GaN(10-10) with a PdCu3 overlayer by ML-r2SCAN with HSE06 band edges (remark: this method failed a lab check) => Schottky barrier height for holes 1.71 eV
AlGaN2(0001) with a CoSi overlayer by ML-r2SCAN with HSE06 band edges (remark: this method failed a lab check) => Schottky barrier height for holes 2.56 eV
YAu on diamond(001) by ML-r2SCAN with HSE06 band edges (remark: this method failed a lab check) => Schottky barrier height for holes 0.99 eV
BAs(110) with an IrGe overlayer by ML-r2SCAN with HSE06 band edges (remark: this method failed a lab check) => Schottky barrier height for holes 0.27 eV
6H-SiC(0001) with a TiNi overlayer by ML-r2SCAN with HSE06 band edges (remark: this method failed a lab check) => Schottky barrier height for holes 2.08 eV
Zr on 3C-SiC(110) by ML-r2SCAN with HSE06 band edges (remark: this method failed a lab check) => Schottky barrier height for holes 1.76 eV
GaN(0001) with a VP overlayer by ML-r2SCAN with HSE06 band edges (remark: this method failed a lab check) => Schottky barrier height for holes 2.36 eV
GaAs(001) with a Zr6FeAl2 overlayer by ML-r2SCAN with HSE06 band edges (remark: this method failed a lab check) => Schottky barrier height for holes 0.76 eV
F-terminated diamond(001) with a Mo2S3 overlayer by ML-r2SCAN with HSE06 band edges (remark: this method failed a lab check) => Schottky barrier height for holes 3.93 eV
c-BN(110) with a MoPt2Si3 overlayer by ML-r2SCAN with HSE06 band edges (remark: this method failed a lab check) => Schottky barrier height for holes 3.01 eV
Cd2SeTe(110) with a Ni3Sb overlayer by ML-r2SCAN with HSE06 band edges (remark: this method failed a lab check) => Schottky barrier height for holes 1.10 eV
Si(110) with an Er5Si3 overlayer, with Mg segregation by ML-r2SCAN with HSE06 band edges (remark: this method failed a lab check; 4f levels left out) => Schottky barrier height for holes 0.77 eV
TiSb2 on c-BN(110) by ML-r2SCAN with HSE06 band edges (remark: this method failed a lab check) => Schottky barrier height for holes 3.03 eV
GaN(10-10) with an Os overlayer by ML-r2SCAN with HSE06 band edges (remark: this method failed a lab check) => Schottky barrier height for holes 1.96 eV
H-terminated diamond(111) with a Rh2P overlayer by ML-r2SCAN with HSE06 band edges (remark: this method failed a lab check) => Schottky barrier height for holes 0.57 eV
6H-SiC(000-1) with a V3B2 overlayer by ML-r2SCAN with HSE06 band edges (remark: this method failed a lab check) => Schottky barrier height for holes 1.77 eV